Crystal & Symmetry & Case & Theory & Remark & Result \\
\hline
In0.6875Ga0.3125As/GaAs0.4375Sb0.5625 on InP(001) & - & - & ML-HSE06 + SOC & this method failed a lab check & conduction band lineup (second layer measured from the first layer) 0.60 eV \\
Au11 Co1 Cu10 Pd2 (001) surface & P-4m2 & - & ML-RPBE & - & ΔE_H (RPBE) 0.25 eV \\
ZnSnGeF10 & P-1 & - & ML-r2SCAN & - & estimated E_gap 4.76 eV \\
Cu4 Li10 O9 & P4_2/nmc & at a temperature of 300 K & ML-r2SCAN & - & lattice thermal conductivity κ_pure of isotopically pure material 5.2 W/(m K) \\
Ba1 Ca1 Fe1 Nb1 O6 & P2_1 & - & ML-r2SCAN+U & - & elastic shear modulus 82 GPa \\
In2Te3 & C2/m & (131) surface & ML-r2SCAN+rVV10 & - & surface formation energy 0.27 J/m^2 \\
Ba2(NO3)(OH)3 & P-62m & K on Ba's site & ML-HSE06 & further charges may be stable & (0/-1) thermodynamic transition level above the valence band edge 0.80 eV \\
Pd2 V1 (031) surface & Immm & - & ML-r2SCAN+rVV10 & - & surface formation energy 2.29 J/m^2 \\
SrRa2MoO6 & P21/c & - & ML-r2SCAN & - & hole eff. mass 4.8 m0 \\
La4 Rh3 (110) surface & I-43d & - & ML-BEEF-vdW, on RPBE's structures & - & CH3 adsorption energy (BEEF-vdW) 0.43 eV \\
Co2 Si1 Sr1 Y2 & I4/m & neutral Sr vacancy (V_Sr), Sr-rich growth conditions & ML-r2SCAN & - & ΔE_f 1.62 eV \\
K1 Nb13 O33 & C2/m & - & ML-r2SCAN+rVV10, quasi-harmonic to first order & - & r2SCAN-calculated average linear thermal expansivity at T = 300 K 3.4 ×10⁻⁶ K⁻¹ \\
Al3 Mn1 Sc4 & Pmmm & - & ML-r2SCAN & - & estimated E_gap 0.00 eV \\
Ge1 Mn2 Ta1 & Fm-3m & - & ML-r2SCAN & - & elastic shear modulus 67 GPa \\
Ag3 Cd1 & P4/mmm & - & ML-r2SCAN & - & free-carrier plasma frequency 8.67 eV \\
Cu2 S4 Si1 Sr1 & P3_121 & - & ML-HSE06+D3 & - & ε_inf 5.60 \\
zinc diselenide (110) surface & Pa-3 & from the bulk band edges & ML-r2SCAN+rVV10 & - & ionization energy 5.24 eV \\
Cs1 O6 Sm1 Ti2 & C2/c & Cs vacancy (V_Cs), under the most favorable growth conditions for the defect & ML-r2SCAN with HSE06 band edges & further charges may be stable & energy of defect formation with the Fermi level at the gap centre 0.61 eV \\
In3 Mg2 Sn1 & Cm & - & ML-r2SCAN & - & estimated E_gap 0.00 eV \\
NbS4O homobilayer & - & - & ML-r2SCAN+rVV10 & this method failed a lab check & separation work 0.272 J/m^2 \\
non-crystalline barium lanthanum silicon oxynitride (La/(Ba+La+Si) = 0.3, Si/(Ba+La+Si) = 0.11, N/(N+O) = 0.5) & - & - & ML-r2SCAN & a learned potential made the glass & static relative permittivity 21.6 \\
Ag4 Au2 Ga1 (110) surface & P-1 & - & ML-r2SCAN & - & surface formation energy 0.86 J/m^2 \\
I4/mmm La2O2Te(102) on F-43m AlAs(110) & - & - & ML-r2SCAN+rVV10 & this method failed a lab check & interface separation energy 0.61 J/m^2 \\
amorphous Zr88Sr12 oxide & - & - & ML-r2SCAN & a learned potential made the glass & static relative permittivity 22.2 \\